Estimated by a model fitted to DFT

Crystal  Symmetry  System  Method  Result
diamond (C)  -  extra, interstitial N atom next to an O atom at an interstitial site  ML-HSE06  equilibrium binding energy at the conduction band's bottom 0.62 eV
HfZrO4  Pc  nearest-neighbor pair of interstitial Co and Y replacing a Zr atom, an ordered alloy  ML-predicted HSE06  binding energy of the pair in charge state -2 0.07 eV